Machine-learning estimates for materials that may not exist.

Task: estimate the ML-r2SCAN+rVV10 result for a Cu2GeS3(010) (Cc)/SrBi2O4(100) (C2/m) junction (remark: this method failed a lab check).
Answer: work of separation 0.49 J/m²

Task: estimate the ML-r2SCAN+rVV10 result for Imma Zn2SnO4(010) [spinel (110)] on P63/mmc LiO(11-20) (remark: this method failed a lab check).
Answer: work of separation 1.67 J/m²

Task: estimate the ML-r2SCAN+rVV10 result for an AgGaSe2(101) (I-42d)/ZnO(10-10) (P6_3mc) junction (remark: this method failed a lab check).
Answer: work of separation 0.89 J/m²

Q: What does ML-r2SCAN+rVV10 give for an InSe(0001) (P6_3/mmc)/GdTaO4(001) (P2/c) junction (remark: this method failed a lab check)?
A: The work of separation is 0.33 J/m².

Q: What does ML-r2SCAN+rVV10 give for a Mg(0001) (P6_3/mmc)/MnPd(110) (P4/mmm) junction (remark: this method failed a lab check)?
A: The work of separation is 2.32 J/m².

Q: What does ML-r2SCAN+rVV10 give for a ThGe(100) (Fm-3m)/InSb(111)A (F-43m) junction (remark: this method failed a lab check)?
A: The work of separation is 1.23 J/m².

Q: What does ML-r2SCAN+rVV10 give for Im-3m W(100) on P6/mmm YCo5(10-10) (remark: this method failed a lab check)?
A: The work of separation is 5.23 J/m².

Q: What does ML-r2SCAN+rVV10 give for a La2Pd2O5(110) (P4_2/m)/SiO2(10-10) (P3_221) junction (remark: this method failed a lab check)?
A: The work of separation is 2.48 J/m².

Task: estimate the ML-r2SCAN+rVV10 result for a MgTi2O5(110) (Cmcm)/CuInSe2(101) (I-42d) junction (remark: this method failed a lab check).
Answer: work of separation 0.52 J/m²

Q: What does ML-r2SCAN+rVV10 give for a ZnCO3(10-14) (R-3c)/CaTiO3(100) (Pnma) junction (remark: this method failed a lab check)?
A: The work of separation is 1.20 J/m².

Task: estimate the ML-r2SCAN+rVV10 result for an InGaP2(001) (P-4m2) [zincblende (100)]/InGaZnO4(11-20) (R3m) junction (remark: this method failed a lab check).
Answer: work of separation 1.40 J/m²

Task: estimate the ML-r2SCAN+rVV10 result for a BeO(10-10) (P6_3mc)/BaHBr(001) (P4/nmm) junction (remark: this method failed a lab check).
Answer: work of separation 0.33 J/m²

Q: What does ML-r2SCAN+rVV10 give for a LiPb(01-12) (R-3m)/Co2B(110) (I4/mcm) junction (remark: this method failed a lab check)?
A: The work of separation is 2.48 J/m².

Task: estimate the ML-r2SCAN+rVV10 result for a ScS(100) (Fm-3m)/ZrSe2(0001) (P-3m1) junction (remark: this method failed a lab check).
Answer: work of separation 0.92 J/m²

Q: What does ML-r2SCAN+rVV10 give for an Au(110) (Fm-3m)/SrZnF4(101) (I4_1/a) junction (remark: this method failed a lab check)?
A: The work of separation is 0.70 J/m².

Task: estimate the ML-r2SCAN+rVV10 result for a BaO(100) (Fm-3m)/YNi2(100) (Fd-3m) junction (remark: this method failed a lab check).
Answer: work of separation 1.64 J/m²

Task: estimate the ML-r2SCAN+rVV10 result for a LaBi(100) (Fm-3m)/GaS(0001) (P6_3/mmc) junction (remark: this method failed a lab check).
Answer: work of separation 0.30 J/m²

Q: What does ML-r2SCAN+rVV10 give for an InSe(0001) (P6_3/mmc)/MoSe2(0001) (P6_3/mmc) junction (remark: this method failed a lab check)?
A: The work of separation is 0.26 J/m².

Task: estimate the ML-r2SCAN+rVV10 result for a C(0001) (P6_3/mmc)/RbLaO2(10-14) (R-3m) junction (remark: this method failed a lab check).
Answer: work of separation 0.36 J/m²

Task: estimate the ML-r2SCAN+rVV10 result for a SrSn(010) (Cmcm)/AlGaO3(10-12) (P6_3/mmc) junction (remark: this method failed a lab check).
Answer: work of separation 1.41 J/m²

Task: estimate the ML-r2SCAN+rVV10 result for an Al(110) (Fm-3m)/Ba2ZnN2(001) (I4/mmm) junction (remark: this method failed a lab check).
Answer: work of separation 1.33 J/m²

Q: What does ML-r2SCAN+rVV10 give for P63/mmc K3As(0001) on C2/c SrSiO3(11-1) (remark: this method failed a lab check)?
A: The work of separation is 0.51 J/m².

Q: What does ML-r2SCAN+rVV10 give for a W(110) (Im-3m)/C(0001) (P6_3/mmc) junction (remark: this method failed a lab check)?
A: The work of separation is 0.83 J/m².

Q: What does ML-r2SCAN+rVV10 give for a NdSe2(100) (P2_1/c)/Ru(10-10) (P6_3/mmc) junction (remark: this method failed a lab check)?
A: The work of separation is 2.33 J/m².